Surrogate-model predictions

Calculations on an extra, interstitial hydrogen atom beside selenium substituting for phosphorus in zinc-blende GaP with estimated HSE06 (remark: shallow levels aren't counted) yield a E_C − ε(+2/0) of 1.58 eV.

Calculations on the nearest-neighbour configuration of Ga substituting for P and the Mo_In substitutional defect in zinc-blende InP with estimated HSE06 (remark: shallow levels aren't counted) yield a transition level below conduction band (0/-1) of 0.22 eV.

With ML-predicted HSE06, we obtain for a Fe atom occupying a Sn site paired with P replacing an O atom in rutile SnO2 (P42/mnm) (remark: shallow levels aren't counted) an energy of the 0/-1 transition below the conduction band bottom of 0.29 eV.

Calculations on the 1NN complex of substitutional Na on the Si site with substitutional Cd on the Si site in hafnon (HfSiO4) with estimated HSE06 (remark: shallow levels aren't counted) yield a charge transition level (0/-1) below the conduction band minimum of 5.64 eV.

With ML-estimated HSE06, we obtain for the H_i-Ni_i pair in bulk 2H-MoS2 (remark: shallow levels aren't counted) a +1/0 level below the conduction band minimum of 0.87 eV.

Calculations on C on Si's site next to interstitial Ni in SiGe, ordered as zinc blende (the real alloy is random) with ML-predicted HSE06 (remark: shallow levels aren't counted) yield a +1/0 thermodynamic level below the CBM of 1.06 eV.

With ML-HSE06, we obtain for the first-neighbour pair formed by a single Cu interstitial and S occupying one O site in monoclinic ZrO2 (remark: shallow levels aren't counted) a ε(+2/+1) measured down from the conduction band edge of 3 eV.

With ML-HSE06, we obtain for one Ge atom in place of a host Si atom immediately neighbouring substitutional Mg on the C site in 4H-SiC (remark: shallow levels aren't counted) a depth of the +1/0 level below the CBM of 2.11 eV.

Calculations on a copper atom occupying a lanthanum site beside substitutional bromine on the oxygen sublattice in A-La2O3 with ML-estimated HSE06 (remark: shallow levels aren't counted) yield a ε(+1/0) measured down from the conduction band edge of 3.82 eV.

Calculations on Fe at an interstitial site adjacent to the Sr-on-Hf substitution in monoclinic HfO2 with ML-HSE06 (remark: shallow levels aren't counted) yield an energy of the +1/0 transition below the conduction band bottom of 3.29 eV.

Calculations on the Ga_O-Ta_Y complex in cubic Y2O3 (Ia-3) with ML-predicted HSE06 (remark: shallow levels aren't counted) yield a 0/-1 level below the conduction band minimum of 0.71 eV.

With surrogate HSE06, we obtain for the Mn_Mg-Sc_Mg pair in rock-salt MgO (remark: shallow levels aren't counted) a ε(+3/+2) measured down from the conduction band edge of 5.46 eV.

With estimated HSE06, we obtain for the Ti-on-Hf substitution and one Cr atom in an interstitial position on neighbouring sites in HfZrO4 (Pc) (an ordered alloy) (remark: shallow levels aren't counted) a 0/-1 level below the conduction band minimum of 1.47 eV.

Calculations on the nearest-neighbour configuration of a single Be interstitial and C occupying one Si site in α-quartz SiO2 with ML-HSE06 (remark: shallow levels aren't counted) yield a distance of the 0/-2 level below the conduction band of 0.47 eV.

With estimated HSE06, we obtain for the C_i-Cu_i pair in diamond (remark: shallow levels aren't counted) a distance of the 0/-1 level below the conduction band of 1.81 eV.

With estimated HSE06, we obtain for substitutional F on the O site next to Mn at an interstitial site in bixbyite Sc2O3 (remark: shallow levels aren't counted) a E_C − ε(-1/-2) of 0.29 eV.

With estimated HSE06, we obtain for the nearest-neighbour configuration of the As-on-O substitution and an interstitial O atom in α-Al2O3 (remark: shallow levels aren't counted) an energy of the +5/+4 transition below the conduction band bottom of 7.71 eV.

With surrogate HSE06, we obtain for Si substituting for Zn beside C substituting for O in wurtzite ZnO (P63mc) (remark: shallow levels aren't counted) a charge transition level (+1/0) below the conduction band minimum of 0.02 eV.

Calculations on P on O's site next to Si on Be's site in wurtzite BeO with ML-predicted HSE06 (remark: shallow levels aren't counted) yield a transition level below conduction band (-1/-3) of 0.74 eV.

With estimated HSE06, we obtain for the first-neighbour pair formed by the Na_Al substitutional defect and a single Cu interstitial in zinc-blende AlAs (remark: shallow levels aren't counted) a charge transition level (0/-1) below the conduction band minimum of 1.65 eV.